Provenance: each value below was estimated by a machine-learned model emulating the named method, and none was calculated or measured. Some random noise has been added.

For reference, the ML-predicted r2SCAN+rVV10 work of separation for the Nb(110)/LaOCl(001) (matlockite type) junction incorporating 5.9 atoms of F per square nanometre (remark: this method failed a lab check: a work of adhesion's change between two substrates) is 0.7 J/m².
System: the La(111)/W-terminated WC(0001) (tungsten carbide type) interface with 9.1 atoms of B per square nanometre (remark: not checked against measurements); functional: ML-predicted DFT-r2SCAN; relaxed work of separation (impurity left on the energetically preferred surface): 3.83 J/m².
In this work, the film-substrate work of separation (including relaxation, with the impurity remaining on the surface where it is more stable) for the Rh(111)/LiGaO2(010) (β-NaFeO2 type) junction incorporating 0.62 ML of C (remark: this method failed a lab check: a work of adhesion's change between two substrates) at the ML-predicted r2SCAN+rVV10 level is 1.92 J/m².
According to ML-predicted DFT-r2SCAN, the relaxed film-substrate work of separation for an interface holding a sheet density of 9.4e14 Cl atoms per cm² between Pb(001) and Mo2C(101) (ζ-Fe2N type) (remark: not checked against measurements) equals 0.0 J/m².
Applied to an overlayer of Cr(110) on CaF2(111) (fluorite type) with Zr at an areal density of 7.9 nm^-2 at the buried interface (remark: this method failed a lab check: a work of adhesion's change between two substrates), ML-predicted r2SCAN+rVV10 gives the relaxed work of separation (cost per unit area of detaching the film, with the impurity on the more favourable face) as 0.87 J/m².
ML-predicted DFT-r2SCAN film-substrate work of separation (including relaxation, with the impurity remaining on the surface where it is more stable) for Cr(110) on MgO(001) (rock salt type) with H impurities at 2.5e14 cm⁻² between them (remark: not checked against measurements): 0.8 J/m².
Our ML-predicted DFT-r2SCAN estimate of the work of separation (relaxed, with the impurity staying on whichever surface gives the lower energy) for an overlayer of W(110) on Si-terminated Ti3SiC2(0001) (312 MAX type) with 2.5 N atoms per square nanometre at the buried interface (remark: not checked against measurements) is about 3.8 J/m².
In the case of Nb(110) deposited over B at 7.2 atoms per nm² on SrO-terminated SrTiO3(001) (cubic perovskite type) (remark: this method failed a lab check: a work of adhesion's change between two substrates), the separation energy per unit area (after relaxation, impurity kept on the side that minimizes the energy) from ML-predicted r2SCAN+rVV10 is 1.77 J/m².
Result for a layer of Cu3Au(111) on a substrate of Co-terminated CoSi(111) (FeSi type) with H impurities at 7.0e14 cm⁻² sandwiched between them (remark: not checked against measurements), ML-predicted DFT-r2SCAN level, interfacial work of separation: 1.61 J/m².
Property: work of separation (relaxed, with the impurity staying on whichever surface gives the lower energy); system: the interface between Ta(110) and BeO(11-20) (wurtzite type) containing Mg at 0.12 monolayer coverage (remark: not checked against measurements); ML-predicted DFT-r2SCAN value: 0.8 J/m².
With ML-predicted DFT-r2SCAN, the relaxed separation energy per unit area for the Mg(0001)/LiF(110) (rock salt type) stack with N at a dose of 3.8e14 cm^-2 between the layers (remark: not checked against measurements) is 1.0 J/m².
